{"compound": "YAgTeS", "space_group": "C2, #5", "method": "ML-r2SCAN+rVV10", "electron effective mass [m_0]": 0.64}
{"compound": "Cr2HfGeSe6", "space_group": "Fdd2, #43", "method": "ML-DFT-r2SCAN", "electron effective mass [m_0]": 0.99}
{"compound": "Y4TiAs2Se11", "space_group": "F-43m, #216", "method": "ML-DFT-r2SCAN", "electron effective mass [m_0]": 1.55}
{"compound": "K3Ca2MgPaZn7O14", "space_group": "P-1, #2", "method": "ML-DFT-r2SCAN", "electron effective mass [m_0]": 0.47}
{"compound": "Ge7S12F4", "space_group": "P-4, #81", "method": "ML-r2SCAN+rVV10", "electron effective mass [m_0]": 0.64}
{"compound": "NaReSiO6", "space_group": "P-1", "method": "ML-r2SCAN+rVV10", "electron effective mass [m_0]": 8.7}
{"compound": "Ba2AlRhO6", "space_group": "I4/mmm, #139", "method": "ML-r2SCAN+U", "electron effective mass [m_0]": 3.1}
{"compound": "AgMg2AlTe4", "space_group": "I-42m", "method": "ML-r2SCAN+rVV10, without spin-orbit coupling, over all directions", "electron effective mass [m_0]": 0.203}